At the ML-r2SCAN level, Ta₂BeAl₃ in P6₃/mmc shows a product of resistivity and electron mean free path along the most favourable axis of 15 ×10⁻¹⁶ Ω m².

At the ML-r2SCAN level, La6Ni3Sn14 in Pmm2 shows a volume-normalized absorption cross section of a small nanosphere in water (400–700 nm) of 15 μm²/μm³.

At the ML-r2SCAN+U level, CuMgV₂O₆ in P2/c shows a volume scaling exponent of the magnetic moment of 0.2.

According to ML-r2SCAN, MnCo₂Al₄ in I4/mmm has a shear-wave speed cs of 4.3 km/s.

At the ML-HSEsol level, C₁₃H₁₃FO₄ in P2₁ shows an average volume per atom of 9.4 Å3/atom.

According to ML-r2SCAN, Mg₆AlSi in P4/mmm has an absorptance averaged over the solar spectrum in the opaque limit of 23 %.

At the ML-r2SCAN level, LaMo5 in Immm shows a resistivity–mean free path product along the worst axis of 16 ×10⁻¹⁶ Ω m².

At the ML-r2SCAN+SOC level, TlScZrS₄ in Imma shows a magnitude of the valence-band spin splitting of 0.0 meV.

According to ML-r2SCAN, Sr₂CaSn₂ in C2/m has an intensity reflection coefficient at 633 nm of 47 %.

According to ML-r2SCAN shifted to the HSE06 gap, Sr₂Cd₂SiAu₄F₂₄ in P2₁/m has a constringence of 43.

At the ML-r2SCAN level, SrMgNH in P63mc shows a theoretical density of 3.4 g/cm^3.

At the ML-r2SCAN level, Ca5Y3Ag4Pd16 in Pm-3m shows an intensity reflection coefficient at 633 nm of 53 %.